Properties predicted by machine learning for possibly hypothetical materials (not simulated directly).

We ran ML-r²SCAN on NaZn2BO4 (I-42m) and found that its clamped-ion dielectric permittivity ε(∞) is 3.37.
When Zn₂Si (Fm3̄m) is calculated with ML-HSE, the clamped-ion dielectric permittivity ε(∞) is 16.9.